Calculated results with some random noise added

{"formula": "α-quartz GeO2", "sg": "P3_121", "case": "Ti_i migration, doubly positive", "xc": "approximate HSE06", "remark": "At the highest saddle the closed shell isn't the lowest electronic state", "migration barrier for 3D diffusion [eV]": 2.22}
{"formula": "α-Al2O3", "case": "titanium–carbon complex (Ti_Al–C_O)", "xc": "approximate HSE06", "remark": "C_O–Ti_Al(-3) has rearranged away from the named sites", "binding energy of the complex (isolated defects minus complex) for (C_O–Ti_Al) (q = -3) from C_O (q = -2) + Ti_Al (q = -1) [eV]": -1.14}
{"formula": "baddeleyite-type HfO2", "case": "vacancy–lanthanum complex (v_O–La_Hf)", "xc": "approximate HSE06", "remark": "at or just beyond a band edge in HSE06", "(2-/3-) thermodynamic transition level below the conduction band edge [eV]": 0.51}
{"formula": "rhombohedral TaLiO3", "sg": "R3c", "case": "Cl_i migration, singly positive", "xc": "approximate r2SCAN", "migration barrier for 3D diffusion [eV]": 0.75}
{"formula": "wurtzite AlN", "case": "zinc–hafnium complex (Zn_Al–Hf_Al)", "xc": "approximate HSE06", "binding energy of the complex (isolated defects minus complex) for (Hf_Al–Zn_Al) (q = 0) from Hf_Al (q = +1) + Zn_Al (q = -1) [eV]": 0.76}
{"formula": "zinc-blende SiGe", "sg": "F-43m", "case": "As on Si's site next to interstitial F, an ordered alloy", "xc": "approximate HSE06", "remark": "As_Si–F_i(+2) can rearrange into a lower defect; F_i(+1) can rearrange into a lower defect; F_i can rearrange into a lower defect", "binding energy of the complex (isolated defects minus complex) for EF at the VBM [eV]": -0.45}
{"formula": "tetragonal SrTiO3", "sg": "I4/mcm", "case": "Al on Ti's site next to F on O's site", "xc": "approximate HSE06", "remark": "sensitive to the host's soft mode; the perfect host can distort, which the reference lacks", "(+/0) thermodynamic transition level above the valence band edge [eV]": 0.28}
{"formula": "zinc-blende GaP", "sg": "F-43m", "case": "Ge_i migration, doubly positive", "xc": "approximate r2SCAN", "migration barrier for 3D diffusion [eV]": 1.03}
{"formula": "monoclinic ordered Hf0.5Zr0.5O2", "sg": "Pc", "case": "hydrogen–carbon complex (H_i–C_O), an ordered alloy", "xc": "approximate HSE06", "binding energy of the complex (isolated defects minus complex) for (C_O–H_i) (q = -1) from C_O (q = -2) + H_i (q = +1) [eV]": 1.89}
{"formula": "cubic BAs", "sg": "F-43m", "case": "B vacancy", "xc": "approximate HSE06", "remark": "at or just beyond a band edge in HSE06", "(+/0) thermodynamic transition level above the valence band edge [eV]": -0.07}
{"formula": "monoclinic ZnGaInO4", "sg": "P2/m", "case": "fluorine–fluorine complex (F_i–F_O), an ordered alloy", "xc": "approximate HSE06", "(+/0) thermodynamic transition level above the valence band edge [eV]": 0.14}
{"formula": "β-Ga2O3", "sg": "C2/m", "case": "Au_i migration, singly positive", "xc": "approximate r2SCAN", "migration energy barrier along the [0 1 0] direction [eV]": 0.5}